Machine-learning estimates, not calculations

Q: What does estimated r2SCAN+rVV10 give for lead tungstate (101) (scheelite structure) with a ruthenium aluminide (110) overlayer (remark: this method failed a lab check: a work of adhesion's change between two substrates)?
A: The reversible work per unit area to separate the interface into two free surfaces is 0.75 J/m².

Task: estimate the estimated r2SCAN+rVV10 result for R-3m Bi2Te3(0001) on Fm-3m RbI(100).
Answer: work per unit area to separate the interface into two free surfaces 0.21 J/m²

Q: What does estimated r2SCAN+rVV10 give for fcc lead(100) on cubic barium oxide (100) (remark: this method failed a lab check: work of separation)?
A: The work per unit area to separate the interface into two free surfaces is 0.51 J/m².

Task: estimate the estimated r2SCAN+rVV10 result for B2 TiTc(111) on monoclinic yttrium niobate (22-1) (remark: this method failed a lab check: work of separation).
Answer: work per unit area to separate the interface into two free surfaces 1.69 J/m²

Task: estimate the estimated r2SCAN+rVV10 result for tantalum nitride (10-10) [P-6m2] on tetragonal NbPd3(101).
Answer: work per unit area to separate the interface into two free surfaces 3.35 J/m²

Q: What does estimated r2SCAN+rVV10 give for monoclinic Nb2Se(100) on bcc vanadium(100)?
A: The work per unit area to separate the interface into two free surfaces is 2.93 J/m².

Task: estimate the estimated r2SCAN+rVV10 result for hafnium silicate (101) (zircon structure) with a CuPd(110) overlayer (remark: this method failed a lab check: a work of adhesion's change between two substrates).
Answer: reversible work per unit area to separate the interface into two free surfaces 1.31 J/m²

Task: estimate the estimated r2SCAN+rVV10 result for Pm-3m VRh3(100) on P63/mmc Os(0001).
Answer: work per unit area to separate the interface into two free surfaces 5.82 J/m²

Q: What does estimated r2SCAN+rVV10 give for hexagonal niobium nitride (10-12) on rhombohedral CuRhO2(10-11) (remark: this method failed a lab check: work of separation)?
A: The work per unit area to separate the interface into two free surfaces is 4.69 J/m².

Task: estimate the estimated r2SCAN+rVV10 result for silica(100) [P4_32_12] on rhombohedral antimony telluride (0001).
Answer: work per unit area to separate the interface into two free surfaces 0.66 J/m²

Q: What does estimated r2SCAN+rVV10 give for hexagonal tantalum diboride (10-11) on rhombohedral RbSmSe2(0001) (remark: this method failed a lab check: work of separation)?
A: The work per unit area to separate the interface into two free surfaces is 0.34 J/m².

Task: estimate the estimated r2SCAN+rVV10 result for Pm-3m CsPbF3(110) on Cmcm Sr2Ta2O7(010).
Answer: work per unit area to separate the interface into two free surfaces 0.61 J/m²

Task: estimate the estimated r2SCAN+rVV10 result for cubic LaRu2(110) on cubic germanium(110) (remark: this method failed a lab check: work of separation).
Answer: work per unit area to separate the interface into two free surfaces 3.02 J/m²

Task: estimate the estimated r2SCAN+rVV10 result for β-Mn-type Mo3Al2C(110) on hexagonal nickel arsenide (10-10).
Answer: work per unit area to separate the interface into two free surfaces 2.78 J/m²

Task: estimate the estimated r2SCAN+rVV10 result for cubic MgAu(110) on orthorhombic lanthanum gallate (001) (remark: this method failed a lab check: work of separation).
Answer: work per unit area to separate the interface into two free surfaces 1.49 J/m²

Q: What does estimated r2SCAN+rVV10 give for pyrite-type palladium diarsenide (110) on monoclinic Ta2Se3(10-1)?
A: The work per unit area to separate the interface into two free surfaces is 0.57 J/m².